According to ML-r²SCAN+rVV10, P-6m2 NbN(10-10) on C2/c SrAl4O7(001) (remark: this method failed a lab check) has a work of separation of 1.46 J/m². At the ML-r²SCAN+D3 level, amorphous Ga29Se71 (remark: a learned potential made the glass) shows a formation energy of -0.37 eV/atom. At the ML-r²SCAN+D4 level, hexagonal N2 O1 Ti1 Zn2 (space group P6_3mc, hexagonal) shows a shear modulus of 54 GPa. According to ML-r²SCAN with HSE06 band edges, the SiGe (110)/TiH2 interface (remark: this method failed a lab check) has an electron barrier of 0.54 eV. According to ML-HSE06, the Sb self-interstitial in hexagonal aluminum antimonide (AlSb) (space group P6_3mc, hexagonal) (remark: further charges may be stable) has a transition level above valence band (0/-1) of 0.80 eV. According to ML-HSE06, orthorhombic copper platinum oxide (CuPtO2) (space group Pmna, orthorhombic) has an electronic permittivity of 6.48. According to ML-r²SCAN+U, CrZrSbO6 (space group R-3) has an electron effective mass of 1.52 electron masses. At the ML-r²SCAN with HSE06 band edges level, TaC on AlN(0001) (remark: this method failed a lab check) shows an electron barrier of 1.99 eV.